Machine-learning estimates, not calculations

Calculations on I4/mcm Ni2B(101) on R32 Ni3Se2(11-20) with ML-predicted r2SCAN+rVV10 yield a work of separation of 3.6 J m-2.
Calculations on Im-3m Na(100) on P-3m1 La2O2S(0001) with ML-predicted r2SCAN+rVV10 (remark: this method failed a lab check: work of separation) yield a work of separation of 0.4 J m-2.
Calculations on tetragonal Bi2O2Se(112) covered by cubic Ta(110) with ML-predicted r2SCAN+rVV10 (remark: this method failed a lab check: work of separation) yield a work of separation of 3.4 J m-2.
With ML-predicted r2SCAN+rVV10, we obtain for orthorhombic TcP3(100) covered by hexagonal Nb3S4(10-10) (remark: this method failed a lab check: work of separation) a work of separation of 1.6 J m-2.
With ML-predicted r2SCAN+rVV10, we obtain for monoclinic Zn2V2O7(021) covered by rhombohedral TiNb3O6(10-11) a work of separation of 1.7 J m-2.
With ML-predicted r2SCAN+rVV10, we obtain for tetragonal SnO2(100) covered by cubic NiSi2(111) (remark: this method failed a lab check: work of separation) a work of separation of 1.8 J m-2.
With ML-predicted r2SCAN+rVV10, we obtain for tetragonal K2PdCl4(100) covered by cubic HgF2(111) a work of separation of 0.3 J m-2.
With ML-predicted r2SCAN+rVV10, we obtain for orthorhombic LaAsTe(001) covered by cubic TbHg(110) (remark: this method failed a lab check: work of separation) a work of separation of 1.4 J m-2.
With ML-predicted r2SCAN+rVV10, we obtain for P6/mmm YSi2(10-11) on Pnma Sr2Si(001) (remark: this method failed a lab check: work of separation) a work of separation of 1.2 J m-2.
Calculations on trigonal MgBe2N2(0001) covered by cubic LaZn(111) with ML-predicted r2SCAN+rVV10 (remark: this method failed a lab check: work of separation) yield a work of separation of 0.9 J m-2.
Calculations on orthorhombic MgNb2O6(100) covered by hexagonal Zr(10-11) with ML-predicted r2SCAN+rVV10 (remark: this method failed a lab check: work of separation) yield a work of separation of 2.2 J m-2.
With ML-predicted r2SCAN+rVV10, we obtain for tetragonal CuInTe2(001) covered by trigonal Ti3O(0001) (remark: this method failed a lab check: work of separation) a work of separation of 2.5 J m-2.
With ML-predicted r2SCAN+rVV10, we obtain for monoclinic TiS3(001) covered by HfO2(100) [Pca21] a work of separation of 0.3 J m-2.
With ML-predicted r2SCAN+rVV10, we obtain for tetragonal Cs2HgO2(001) covered by hexagonal Ti2InN(0001) (remark: this method failed a lab check: work of separation) a work of separation of 0.5 J m-2.
With ML-predicted r2SCAN+rVV10, we obtain for TiAl(101)/B-terminated Ta2B(001) (remark: this method has passed no lab check, and failed one on pairs that react) a work of separation of 4.4 J m-2.
With ML-predicted r2SCAN+rVV10, we obtain for hexagonal V2AlC(0001) covered by cubic ScPd3(111) a work of separation of 4.6 J m-2.
Calculations on hexagonal Al5C3N(0001) covered by hexagonal Ti(10-10) with ML-predicted r2SCAN+rVV10 (remark: this method failed a lab check: work of separation) yield a work of separation of 2.7 J m-2.
With ML-predicted r2SCAN+rVV10, we obtain for trigonal MgAl2C2(0001) covered by tetragonal CoPt(101) (remark: this method failed a lab check: work of separation) a work of separation of 2.2 J m-2.
Calculations on cubic ErMg(100) covered by tetragonal Pa(110) with ML-predicted r2SCAN+rVV10 yield a work of separation of 2.6 J m-2.
Calculations on tetragonal SnF4(001) covered by hexagonal WSe2(0001) with ML-predicted r2SCAN+rVV10 yield a work of separation of 0.2 J m-2.
With ML-predicted r2SCAN+rVV10, we obtain for hexagonal MoC(10-10) covered by orthorhombic NiGe(001) a work of separation of 3 J m-2.
With ML-predicted r2SCAN+rVV10, we obtain for monoclinic YTaO4(001) covered by tetragonal NbGa3(001) (remark: this method failed a lab check: work of separation) a work of separation of 1.6 J m-2.
With ML-predicted r2SCAN+rVV10, we obtain for I4/mcm Hf2Ge(211) on Pm-3m TlBr(110) (remark: this method failed a lab check: work of separation) a work of separation of 1 J m-2.
With ML-predicted r2SCAN+rVV10, we obtain for Ce(001)/Mo-terminated SrMoO3(001) (remark: this method has passed no lab check, and failed one on pairs that react) a work of separation of 2.9 J m-2.